{"compound": "rhombohedral Rb2Na12Sr3Te10", "space_group": "R-3m", "method": "ML-r²SCAN+rVV10 shifted to the HSE06 gap", "n (E ∥ c, λ = 589 nm)": 2.26}
{"compound": "monoclinic In5CrO12", "space_group": "C2/m", "method": "ML-r²SCAN+U+rVV10", "elastic tensor component C33 [GPa]": 220}
{"compound": "vanadium monoboride contact to In2AsP(001)", "method": "ML-r²SCAN with HSE06 band edges", "remark": "this method failed a lab check", "φ_Bp [eV]": 0.76}
{"compound": "hexagonal AgZn(CO3)F", "space_group": "P-6c2", "method": "ML-DFT-r2SCAN", "mean sound speed [km s⁻¹]": 2.41}
{"compound": "tetragonal Nb2OsB2", "space_group": "P4/mnc", "method": "ML-DFT-r2SCAN", "ε_2^inter(3 eV)": 20.1}
{"compound": "tetragonal Gd2Ru2Ag", "space_group": "P4/mbm", "method": "ML-DFT-r2SCAN", "J_s [T]": 1.587}
{"compound": "hexagonal V3C2As", "space_group": "P63/mmc", "method": "ML-DFT-r2SCAN", "absorptive part ε_2 of the interband dielectric function averaged from 800 to 2500 nm": 47.8}
{"compound": "tetragonal Cs2TaOCl5", "space_group": "I4mm", "method": "ML-r²SCAN+rVV10", "effective hole mass along the crystallographic c axis [mₑ]": 3.0}
{"compound": "rhombohedral Bi2CuAlO6", "space_group": "R3", "method": "ML-r²SCAN+U", "m* of holes parallel to the (001) plane [mₑ]": 2.37}
{"compound": "monoclinic Al3AsTe3", "space_group": "Cm", "method": "ML-r²SCAN+rVV10", "vibrational free energy at 298 K [meV/atom]": -22}
{"compound": "hexagonal GaP2O6", "space_group": "P63", "method": "ML-DFT-HSE06", "estimated min. direct gap [eV]": 5.51}
{"compound": "triclinic Y4Zn4CuPb2O15", "space_group": "P-1", "method": "ML-DFT-HSE06", "estimated minimum vertical band gap in the presence of SOC [eV]": 2.51}
{"compound": "Ta3Pd2Ir2", "space_group": "Cmmm", "method": "ML-DFT-r2SCAN", "optical dielectric constant (real part, 633 nm)": 1.8}
{"compound": "rhombohedral Sr2RhZn7", "space_group": "R-3m", "method": "ML-DFT-r2SCAN", "absorptive part ε_2 of the interband dielectric function averaged from 800 to 2500 nm": 46.0}
{"compound": "orthorhombic CaZnGa", "space_group": "P21212", "method": "ML-DFT-r2SCAN", "minimum unscreened plasma frequency [eV]": 2.97}
{"compound": "Sr4Sm2Cu2Si6O21", "space_group": "P3m1", "method": "ML-r²SCAN and HSE06", "largest electromechanical coupling k_t² [%]": 0.47}
{"compound": "hexagonal CaSc3Al5Ru2", "space_group": "P6/mmm", "method": "ML-DFT-r2SCAN", "Young's modulus [GPa]": 148}
{"compound": "trigonal LiScTlP10", "space_group": "P-3m1", "method": "ML-optB86b-vdW", "DOS at the Fermi level [per eV per atom]": 0.295}
{"compound": "Nb3Os4Pd2Se18", "space_group": "P63", "method": "ML-r²SCAN+rVV10", "√⟨v_F²⟩ [×10⁵ m/s]": 1.93}
{"compound": "Co4Zr2C5", "space_group": "C2/m", "method": "ML-DFT-r2SCAN", "volume [Å^3/atom]": 10.22}
{"compound": "ErAu contact to AlGaN2(0001)", "method": "ML-r²SCAN with HSE06 band edges", "remark": "this method failed a lab check; 4f levels left out", "φ_Bp [eV]": 2.61}
{"compound": "monoclinic Mo2SbSe2", "space_group": "P21/m", "method": "ML-DFT-r2SCAN", "spin polarization at E_F [%]": 9}
{"compound": "rhombohedral LiErO2", "space_group": "R-3c", "system": "at 300 K", "method": "ML-DFT-r2SCAN", "percent of lattice heat conduction due to interband phonon tunneling": 7.3}
{"compound": "Sr3CaSnTe5", "space_group": "P1", "method": "ML-DFT-HSE06", "below-gap reflectance": 0.204}
{"compound": "tetragonal BaMnIrP2", "space_group": "I-4m2", "method": "ML-DFT-r2SCAN", "Young's modulus [GPa]": 104}
{"compound": "tetragonal ScMgIr4Zn2", "space_group": "P4/mmm", "method": "ML-DFT-r2SCAN", "Young's modulus [GPa]": 226}
{"compound": "rhombohedral Cs4SrBr6", "space_group": "R-3c", "method": "ML-r²SCAN + SOC", "magnitude of the conduction-band spin splitting [meV]": 0.0}
{"compound": "hexagonal Ba2Pd2I", "space_group": "P-6m2", "method": "ML-DFT-r2SCAN", "Young's modulus [GPa]": 35.9}
{"compound": "rhombohedral MnPd2In4", "space_group": "R-3m", "method": "ML-DFT-r2SCAN", "elastic tensor component C11 [GPa]": 128}
{"compound": "Na2HgO2", "space_group": "I4/mmm", "method": "ML-DFT-HSE06", "Δn": 0.277}
{"compound": "Ba6MoO2", "space_group": "C2/c", "method": "ML-DFT-r2SCAN", "DOS at the Fermi level [per eV per atom]": 0.556}
{"compound": "Re2Te2Pb2O15", "space_group": "C2/m", "method": "ML-DFT-HSE06", "estimated band gap with SOC [eV]": 3.84}